Machine-learning estimates (not calculations):

Crystal; Symmetry; Case; Theory; Remark; Result
CoNiP; Pnma, no. 62; neutral phosphorus-site vacancy (V(P)), P-rich regime; ML-r2SCAN; -; defect formation enthalpy ΔHf 2.99 eV
Rb21Si31Ag7Sn; C2/c, no. 15; temperature: 300; ML-r2SCAN; -; Tr(κL)/3 of the isotopically pure material at 300 K (BTE, r2SCAN functional) 0.38 W/mK
amorphous Si52Ca28B11Zn9 oxide; -; -; ML-r2SCAN; a learned potential made the glass; static dielectric constant 7.10
gadolinium tantalate (010)/platinum tetrafluoride (110) junction; -; -; ML-r²SCAN+rVV10 with HSE06 band edges; 4f levels left out; ΔEv (GdTaO4 relative to PtF4) 0.03 eV